Estimates for ideal, clean interfaces

Crystal & Functional & Remark & W$_{sep}$ [J/m2] \\
\hline
Zn$_{2}$SnO$_{4}$ (010) [spinel (110)] with a RbH (110) overlayer & estimated r²SCAN+rVV10 & - & 1.6 \\
AlPO$_{4}$ (10-10) with a tetragonal MoO$_{2}$ (100) overlayer & estimated r²SCAN+rVV10 & this method failed a lab check: work of separation & 1.3 \\
La (001)/HfGeO$_{4}$ (112) stack & estimated r²SCAN+rVV10 & this method failed a lab check: a work of adhesion's change between two substrates & 2.8 \\
InGaP$_{2}$ (112) [zincblende (110)] with a Ca (110) overlayer & estimated r²SCAN+rVV10 & this method failed a lab check: work of separation & 2.3 \\
MnPt (101) with a Ni (100) overlayer & estimated r²SCAN+rVV10 & - & 4.1 \\
P63/mmc Mg(0001) on R-3m TlBiS2(01-12) & estimated r²SCAN+rVV10 & this method failed a lab check: work of separation & 1 \\
Sr$_{2}$NI (11-20) with an Ir (110) overlayer & estimated r²SCAN+rVV10 & this method failed a lab check: work of separation & 2 \\
KPrS$_{2}$ (10-14) with a WC (11-20) overlayer & estimated r²SCAN+rVV10 & this method failed a lab check: work of separation & 1.3 \\
CaNb$_{2}$O$_{6}$ (100) with a CoSn (10-10) overlayer & estimated r²SCAN+rVV10 & this method failed a lab check: work of separation & 0.7 \\
I41/amd Sn(100) on P42/ncm AuI(001) & estimated r²SCAN+rVV10 & this method failed a lab check: work of separation & 0.3 \\
NiAs (10-11) with a TmAu (100) overlayer & estimated r²SCAN+rVV10 & - & 3.3 \\
Cr$_{2}$AlC (0001) with a Ni (110) overlayer & estimated r²SCAN+rVV10 & - & 5.3 \\